Machine-learning estimates, not calculations

| crystal | functional | remark | interface separation energy [J m⁻²] |
|---|---|---|---|
| Cmcm CaTi2O4(001) on P2/c ScNbO4(010) | ML-estimated r2SCAN+rVV10 | this method failed a lab check: work of separation | 1.6 |
| matlockite-type CaHBr(001) with a cubic YMg(111) overlayer | ML-estimated r2SCAN+rVV10 | this method failed a lab check: work of separation | 0.4 |
| D03 LaMg$_{3}$(111) with a 3C-Ag(100) overlayer | ML-estimated r2SCAN+rVV10 | - | 2 |
| Pm-3n Nb3Te(111) on P4mm PbTiO3(100) | ML-estimated r2SCAN+rVV10 | this method failed a lab check: work of separation | 2.4 |